A fitted model's guesses for materials that may not exist (not simulated directly)

Compound & Space group & Method & Visible light transmittance of a 10 nm film [%] \\
\hline
monoclinic In$_2$Zn$_3$Ag$_2$ & C2/m & ML-r2SCAN & 16.3 \\
Y6AgTe3S2 & C2/m & ML-r²SCAN+rVV10 & 52.6 \\
tetragonal InCoZr$_2$Ge & P4/mmm & ML-r2SCAN & 21.3 \\
Ca3NbBi2 & I4/mmm & ML-r²SCAN+rVV10 & 38.1 \\
triclinic Pt$_4$Pd$_7$Nb & P$\bar{1}$ & ML-r2SCAN & 15.0 \\
rhombohedral InAuAg$_2$Ca$_4$ & R$\bar{3}$m & ML-r2SCAN & 57.2 \\
cubic Au$_3$Ni$_5$In$_3$Mg$_6$Y$_3$ & F$\bar{4}$3m & ML-r2SCAN & 29.3 \\
rhombohedral Ga$_2$RuNiSc & R$\bar{3}$m & ML-r2SCAN & 26.8 \\